Estimated by a model fitted to DFT

[surrogate r2SCAN+rVV10] orthorhombic Y4C5 (010)/cubic ScAl3 (110) junction: W_sep = 2.4 J/m^2
[surrogate r2SCAN+rVV10] FeSi-type PdGa (110)/monoclinic ZrTe3 (001) junction: W_sep = 1.1 J/m^2
[surrogate r2SCAN+rVV10] cubic TiN (100)/tetragonal MnF2 (110) junction (remark: this method failed a lab check: work of separation): W_sep = 1.1 J/m^2
[surrogate r2SCAN+rVV10] cubic Mo3Si (100)/rhombohedral Cs2O (0001) junction (remark: this method failed a lab check: work of separation): W_sep = 0.7 J/m^2
[surrogate r2SCAN+rVV10] monoclinic HfZrO4 (102) [ferroelectric hafnia (210)]/orthorhombic CsS (011) junction: W_sep = 1 J/m^2
[surrogate r2SCAN+rVV10] orthorhombic Nb2C (100)/cubic ZrRh3 (100) junction: W_sep = 4.4 J/m^2
[surrogate r2SCAN+rVV10] I4/mcm Cr5B3(001) on Pm-3n Nb3Te(100): W_sep = 5 J/m^2
[surrogate r2SCAN+rVV10] hexagonal LiPd (0001)/rhombohedral Bi2GeTe4 (0001) junction (remark: this method failed a lab check: work of separation): W_sep = 1.4 J/m^2
[surrogate r2SCAN+rVV10] P63/mmc Ti(10-10) on I4/mcm W2B(101): W_sep = 5.6 J/m^2
[surrogate r2SCAN+rVV10] cubic PbSe (100)/rhombohedral Ga2O3 (10-11) junction: W_sep = 1.1 J/m^2
[surrogate r2SCAN+rVV10] Pm-3n Mo3Si(100) on I41/a BaMoO4(001) (remark: this method failed a lab check: work of separation): W_sep = 1.1 J/m^2
[surrogate r2SCAN+rVV10] cubic PdCu3 (100)/rosiaite-type PbSb2O6 (10-12) junction (remark: this method failed a lab check: work of separation): W_sep = 1.8 J/m^2
[surrogate r2SCAN+rVV10] 3C-Ag (110)/tetragonal CuAl2 (211) junction: W_sep = 2.2 J/m^2
[surrogate r2SCAN+rVV10] P63/mmc NiSb(0001) on Im-3m K(111): W_sep = 1 J/m^2
[surrogate r2SCAN+rVV10] hexagonal Tc (0001)/cubic MgAu (110) junction: W_sep = 2.9 J/m^2
[surrogate r2SCAN+rVV10] Pm-3m Cu3Au(100) on Pnma GeSe(100) (remark: this method failed a lab check: work of separation): W_sep = 1.4 J/m^2